# Properties predicted by machine learning for possibly hypothetical materials (not calculations)

[ML-r2SCAN meta-GGA] BaSr2(AsO4)2 in #166, (0001) surface plane: surface energy γ = 0.6 J/m^2
[ML-r2SCAN meta-GGA] La2Pa3Al8Co in F-43m (remark: without LO-TO splitting): top zone-centre optical mode = 332 1/cm
[ML-r2SCAN meta-GGA] Pr-Zr-Zn compound PrZr2Zn4 in #139, neutral Zn vacancy defect (Vac_Zn), under zinc-rich conditions: energy of formation = 1.5 eV
[ML-r2SCAN+rVV10 with HSE06 band edges] CdIn4As4Se in #160, Se vacancy defect (Vac_Se), growth conditions most conducive to defect formation (remark: further charges may be stable): ΔH_f (E_F = E_VBM + E_g/2) = 1.2 eV
[ML-r2SCAN+rVV10] Zr3Ge2Te4S6 in #2, neutral S vacancy defect (Vac_S), under sulfur-rich conditions: energy of formation = 2.3 eV
[ML-r2SCAN meta-GGA] AlNbF8 (aluminum niobium fluoride) in #2 (remark: without LO-TO splitting): top zone-centre optical mode = 787 1/cm
[an ML model of a dielectric-dependent hybrid + SOC] β-AlGaO3/β-In0.5Al0.5GaO3 (substrate: β-Al0.75In0.25GaO3(001)) (remark: this method failed a lab check): valence-band offset (β-AlGaO3 minus β-Al0.5In0.5GaO3) = -0.4 eV
[ML-r2SCAN+rVV10 with HSE06 band edges] CoSi2(110) contact to single-layer GeS (remark: this method failed a lab check): electron barrier height = 1.2 eV
[ML-HSE06 hybrid DFT] TiGeVO6 in #102, native O interstitial (O_i) (remark: further charges may be stable): E(0/+) - E_VBM = 0.9 eV
[ML-r2SCAN+rVV10] C6H5Cl3KNO5Ru in #2: heat of formation = -0.8 eV per atom
[ML-DFT (PBEsol)] Zn2Sn2IrPdRuPt in #225: heat of formation = -0.3 eV per atom
[an ML model of the study of adsorption in HSE06 (starting from r2SCAN's structures)] Rh-Pd-Cu-Sn compound Rh31Pd9Cu6Sn2 in #156, (0001) surface plane: ΔE_Cl* (HSE06) = -0.3 eV
[ML-HSE06 + SOC] GaSb/InAs0.75P0.1875Sb0.0625 (substrate: InP0.5625Sb0.4375(110)) (remark: this method failed a lab check): conduction-band offset (InAs0.75P0.1875Sb0.0625 minus GaSb) = -0.8 eV
[ML-r2SCAN meta-GGA] TiRhGe in P-62m, (11-21) surface: sulfur adsorption energy calculated with the r²SCAN functional = -2.5 eV
[ML-r2SCAN meta-GGA] crystalline WAlC2 on amorphous SiO2 (remark: a learned potential made the glass; this method failed a lab check): EWF = 4.1 eV
[ML-r2SCAN meta-GGA] Er-Fe-Co compound Er2FeCo3 in #166, (10-14) surface plane: WF = 3.3 eV